Estimated by a model fitted to DFT

## tetragonal HfO₄Si (I4₁/amd), pair made of Fe replacing Si and an interstitial vanadium atom
estimated HSE06 hybrid DFT results
remark: shallow levels aren't counted
(-1/-2) CTL above the VBM: 5.91 eV

## alpha-Ge, As–Cr defect pair (As_Ge–Crᵢ)
ML-predicted HSE06 hybrid DFT results
remark: shallow levels aren't counted
(+2/+1) CTL below the CBM: 0.45 eV

## theta-Al₂O₃ (C2/m), P–Sc defect pair (P_O–Sc_Al)
ML-predicted HSE06 hybrid DFT results
remark: shallow levels aren't counted
(+5/+4) CTL above the VBM: 0.12 eV

## ceria (cerium dioxide) (No. 225), complex of iron on the cerium site and cadmium on the cerium site
ML-HSE06 hybrid DFT results
binding energy Eb for Cd_Ce[-2] + Fe_Ce[0] -> (Cd_Ce–Fe_Ce)[-2] (energy released on pairing): 0.39 eV

## baddeleyite-type HfO₂, I–N defect pair (I_O–N_O)
ML-predicted HSE06 hybrid DFT results
remark: shallow levels aren't counted
(+4/+2) CTL above the VBM: 1.31 eV

## 4H-CSi, Sn–Ti defect pair (Sn_C–Ti_C)
ML-HSE06 hybrid DFT results
remark: shallow levels aren't counted
(+2/+1) CTL above the VBM: 0.73 eV

## monoclinic HfO₄Zr (Pc), Ba–C defect pair (Ba_Zr–C_O), modeled as an ordered alloy
ML-estimated HSE06 hybrid DFT results
binding energy Eb for Fermi energy at the conduction band edge (energy released on pairing): -1.24 eV

## zinc-blende InP (F4̄3m), Oᵢ migration, doubly negative
estimated r2SCAN meta-GGA results
migration barrier: 1.86 eV

## zinc-blende GeSi, S–vacancy defect pair (S_Si–V_Si), modeled as an ordered alloy
ML-estimated HSE06 hybrid DFT results
remark: shallow levels aren't counted
acceptor ionization energy (0/-1): 0.7 eV

## beta-N₄Si₃ (P6₃/m), C–Li defect pair (C_N–Liᵢ)
ML-HSE06 hybrid DFT results
remark: shallow levels aren't counted
(0/-2) CTL above the VBM: 5.36 eV

## tetragonal O₄SiZr (I4₁/amd), Ga–P defect pair (Ga_Si–P_Si)
ML-estimated HSE06 hybrid DFT results
remark: shallow levels aren't counted
(0/-2) CTL above the VBM: 5.84 eV

## wurtzite AlN, H–N defect pair (Hᵢ–Nᵢ)
ML-predicted HSE06 hybrid DFT results
binding energy Eb for Hᵢ[+1] + Nᵢ[-1] -> (Hᵢ–Nᵢ)[0] (energy released on pairing): 2.5 eV

## zinc-blende GaP (F4̄3m), Sbᵢ migration, triply positive
estimated HSE06 hybrid DFT results
migration barrier: 1.71 eV

## hexagonal La₂O₃ (P3̄m1), Coᵢ migration, triply positive
estimated r2SCAN meta-GGA results
migration barrier: 1.71 eV

## zinc-blende CdTe (F4̄3m), Mnᵢ migration, doubly positive
estimated r2SCAN meta-GGA results
migration barrier: 0.5 eV

## rutile O₂Sn (P4₂/mnm), As–Nb defect pair (As_O–Nb_Sn)
surrogate HSE06 hybrid DFT results
binding energy Eb for As_O[+1] + Nb_Sn[+1] -> (As_O–Nb_Sn)[+2] (energy released on pairing): 0.12 eV

## rock-salt MgO, Br–Li defect pair (Br_O–Li_Mg)
estimated HSE06 hybrid DFT results
binding energy Eb for Br_O[+2] + Li_Mg[+1] -> (Br_O–Li_Mg)[+3] (energy released on pairing): 1.57 eV

## anatase (O₂Ti), Be–C defect pair (Be_Ti–C_Ti)
ML-estimated HSE06 hybrid DFT results
remark: shallow levels aren't counted
(0/-2) CTL above the VBM: 1.38 eV

## diamond cubic Si, Zn–Fe defect pair (Zn_Si–Feᵢ)
estimated HSE06 hybrid DFT results
binding energy Eb for neutral pair from neutral constituents (energy released on pairing): 1.72 eV

## low quartz (O₂Si), Fe–Sr defect pair (Fe_Si–Sr_Si)
surrogate HSE06 hybrid DFT results
remark: shallow levels aren't counted
(-2/-3) CTL below the CBM: 2.9 eV

## rhombohedral AlLaO₃ (R3̄c), Sr–W defect pair (Sr_La–W_La)
ML-predicted HSE06 hybrid DFT results
remark: shallow levels aren't counted
(+1/0) CTL above the VBM: 3.17 eV

## zinc-blende GaSb (F-43m), interstitial Fe next to interstitial Li
ML-HSE06 hybrid DFT results
binding energy Eb for Fermi energy at the valence band edge (energy released on pairing): -0.1 eV

## beta-Ga2O3 (C2/m), Hf on Ga's site next to I on O's site
estimated HSE06 hybrid DFT results
binding energy Eb for Hf_Ga[+1] + I_O[+3] -> (Hf_Ga–I_O)[+4] (energy released on pairing): -1.1 eV

## cubic O₃Sc₂ (Ia3̄), Ca–Zr defect pair (Ca_Sc–Zr_Sc)
ML-estimated HSE06 hybrid DFT results
binding energy Eb for Ca_Sc[-1] + Zr_Sc[+1] -> (Ca_Sc–Zr_Sc)[0] (energy released on pairing): 0.32 eV